{"formula": "TiSi₂(001) (Fddd) grown on Bi₂Se₃(0001) (R-3m)", "xc": "ML-r2SCAN+rVV10", "remark": "this method failed a lab check", "work of separation [J/m²]": 0.90}
{"formula": "Fm-3m ErSb(100) on 4H SiC(11-20)", "xc": "ML-r2SCAN+rVV10 with HSE06 band edges", "remark": "this method failed a lab check; 4f levels left out", "electron barrier [eV]": 1.60}